Machine-learning estimates

rhombohedral Zn4Te3Se [No. 160], Se-site F by ML-DD-RSH-CAM (remark: further charges may be stable) => transition level above valence band (+1/0) 1.70 eV
orthorhombic SrZn2O3 [No. 71], Zn-site Al by ML-r2SCAN with HSE06 band edges (remark: further charges may be stable) => transition level above valence band (+1/0) 2.99 eV
orthorhombic Ge4Se9 [No. 29], Se-site F by ML-r2SCAN+rVV10 with HSE06 band edges (remark: further charges may be stable) => transition level above valence band (+1/0) 1.04 eV
tetragonal Mg2SeS [No. 115], S antisite on the Mg site by ML-r2SCAN+rVV10 with HSE06 band edges (remark: further charges may be stable) => transition level above valence band (+1/0) 0.97 eV
tetragonal HgCdS2 [No. 115], S antisite on the Cd site by ML-DD-RSH-CAM (remark: further charges may be stable) => transition level above valence band (+1/0) 0.93 eV
MgTi2O2(PO4)2 [P21/c], Nb on Ti's site by ML-r2SCAN with HSE06 band edges (remark: further charges may be stable) => transition level above valence band (+1/0) 3.91 eV
trigonal BaMg2As2 [No. 164], As-site N by ML-DFT-HSE06 (remark: further charges may be stable) => transition level above valence band (+1/0) 0.01 eV
cubic Mg3HgSe4 [No. 215], Mg-site Al by ML-r2SCAN+rVV10 with HSE06 band edges (remark: further charges may be stable) => transition level above valence band (+1/0) 2.30 eV
cubic MgCd3Se4 [No. 215], interstitial Cd by ML-r2SCAN+rVV10 with HSE06 band edges (remark: further charges may be stable) => transition level above valence band (+1/0) 2.01 eV
Sr6SeS5 [C2/m], Cu on Sr's site by ML-DFT-HSE06 (remark: further charges may be stable) => transition level above valence band (+1/0) 0.18 eV
rhombohedral zinc metastannate [No. 148], interstitial Li by ML-r2SCAN with HSE06 band edges (remark: further charges may be stable) => transition level above valence band (+1/0) 3.34 eV
hexagonal tungsten disulfide [No. 194], W-site Ta by ML-r2SCAN+rVV10 with HSE06 band edges (remark: further charges may be stable) => transition level above valence band (+1/0) 0.01 eV